Task: estimate the ML-r2SCAN+rVV10 result for Pt3Sn(111) on LaB6(111) (calcium hexaboride structure) (remark: this method failed a lab check).
Answer: W$_{sep}$ 2.24 J/m2

Task: estimate the ML-r2SCAN+rVV10 result for the yttrium (0001)–Al-terminated titanium aluminum carbide 312 (0001) interface (remark: this method failed a lab check).
Answer: W$_{sep}$ 2.67 J/m2

Task: estimate the ML-r2SCAN+rVV10 result for Rh(111) on NiSi2(111) (fluorite structure) (remark: this method failed a lab check).
Answer: W$_{sep}$ 4.33 J/m2

Task: estimate the ML-r2SCAN+rVV10 result for the AgMg (110)–tantalum disilicide (11−21) interface (remark: this method failed a lab check).
Answer: W$_{sep}$ 2.18 J/m2

Task: estimate the ML-r2SCAN+rVV10 result for the vanadium (110)–lanthanum indate (100) interface (remark: this method failed a lab check).
Answer: W$_{sep}$ 3.60 J/m2

Task: estimate the ML-r2SCAN+rVV10 result for the rhenium (0001)–lanthanum phosphate (001) interface (remark: this method failed a lab check).
Answer: W$_{sep}$ 1.00 J/m2

Q: What does ML-r2SCAN+rVV10 give for the chromium (110)–zirconium nitride (110) interface (remark: this method failed a lab check)?
A: The W$_{sep}$ is 3.64 J/m2.

Task: estimate the ML-r2SCAN+rVV10 result for the CuZn (110)–brookite-type titanium dioxide (110) interface (remark: this method failed a lab check).
Answer: W$_{sep}$ 0.74 J/m2

Q: What does ML-r2SCAN+rVV10 give for the nickel (111)–lanthanum aluminate (11−20) interface (remark: this method failed a lab check)?
A: The W$_{sep}$ is 1.47 J/m2.

Task: estimate the ML-r2SCAN+rVV10 result for TiN(001) on GaN(10−10) (wurtzite structure) (remark: this method failed a lab check).
Answer: W$_{sep}$ 1.33 J/m2

Task: estimate the ML-r2SCAN+rVV10 result for Cr(110) on TiSi(001) (FeB structure) (remark: this method failed a lab check).
Answer: W$_{sep}$ 3.57 J/m2

Q: What does ML-r2SCAN+rVV10 give for the potassium (110)–lithium oxide (111) interface (remark: this method failed a lab check)?
A: The W$_{sep}$ is 0.19 J/m2.

Task: estimate the ML-r2SCAN+rVV10 result for the Cu$_{3}$Au (111)–corundum-type gallium oxide (01−12) interface (remark: this method failed a lab check).
Answer: W$_{sep}$ 1.34 J/m2

Task: estimate the ML-r2SCAN+rVV10 result for the ruthenium aluminide (110)–dititanium nitride (110) interface (remark: this method failed a lab check).
Answer: W$_{sep}$ 3.69 J/m2

Task: estimate the ML-r2SCAN+rVV10 result for CoAl(110) on TiO2(100) (rutile structure) (remark: this method failed a lab check).
Answer: W$_{sep}$ 1.11 J/m2

Q: What does ML-r2SCAN+rVV10 give for Cr(110) on KBr(001) (rock salt structure) (remark: this method failed a lab check)?
A: The W$_{sep}$ is 0.47 J/m2.

Q: What does ML-r2SCAN+rVV10 give for the tin (100)–C-terminated molybdenum monocarbide (0001) interface (remark: this method failed a lab check)?
A: The W$_{sep}$ is 2.95 J/m2.

Task: estimate the ML-r2SCAN+rVV10 result for the molybdenum (110)–B-terminated hafnium diboride (0001) interface (remark: this method failed a lab check).
Answer: W$_{sep}$ 6.12 J/m2

Task: estimate the ML-r2SCAN+rVV10 result for the gold (001)–magnesium silicon nitride (100) interface (remark: this method failed a lab check).
Answer: W$_{sep}$ 1.61 J/m2

Q: What does ML-r2SCAN+rVV10 give for the rhenium (0001)–scandium nitride (001) interface (remark: this method failed a lab check)?
A: The W$_{sep}$ is 2.05 J/m2.

Q: What does ML-r2SCAN+rVV10 give for the vanadium (110)–molybdenum disilicide (101) interface (remark: this method failed a lab check)?
A: The W$_{sep}$ is 4.77 J/m2.

Task: estimate the ML-r2SCAN+rVV10 result for the lead (001)–lithium metasilicate (100) interface (remark: this method failed a lab check).
Answer: W$_{sep}$ 0.27 J/m2

Q: What does ML-r2SCAN+rVV10 give for Ca(111) on HfSi(111) (FeB structure) (remark: this method failed a lab check)?
A: The W$_{sep}$ is 1.90 J/m2.

Task: estimate the ML-r2SCAN+rVV10 result for the copper (001)–lanthanum gallate (010) interface (remark: this method failed a lab check).
Answer: W$_{sep}$ 2.05 J/m2

Q: What does ML-r2SCAN+rVV10 give for the CuPd (110)–potassium bromide (001) interface (remark: this method failed a lab check)?
A: The W$_{sep}$ is 0.58 J/m2.

Q: What does ML-r2SCAN+rVV10 give for the strontium (001)–strontium oxide (110) interface (remark: this method failed a lab check)?
A: The W$_{sep}$ is 1.15 J/m2.

Task: estimate the ML-r2SCAN+rVV10 result for Re(0001) on BaO-ended BaTiO3(001) (cubic perovskite structure) (remark: this method failed a lab check).
Answer: W$_{sep}$ 0.67 J/m2

Q: What does ML-r2SCAN+rVV10 give for Rh(111) on Ta-ended TaN(0001) (ε-TaN structure) (remark: this method failed a lab check)?
A: The W$_{sep}$ is 6.54 J/m2.

Task: estimate the ML-r2SCAN+rVV10 result for the molybdenum (110)–N-terminated tungsten carbide-type tantalum nitride (0001) interface (remark: this method failed a lab check).
Answer: W$_{sep}$ 5.82 J/m2

Task: estimate the ML-r2SCAN+rVV10 result for the AgMg (110)–aluminum fluoride (11−20) interface (remark: this method failed a lab check).
Answer: W$_{sep}$ 0.48 J/m2

Q: What does ML-r2SCAN+rVV10 give for the rhodium (001)–hafnium germanate (112) interface (remark: this method failed a lab check)?
A: The W$_{sep}$ is 2.05 J/m2.

Task: estimate the ML-r2SCAN+rVV10 result for the platinum (111)–bismuth oxide (−101) interface (remark: this method failed a lab check).
Answer: W$_{sep}$ 1.10 J/m2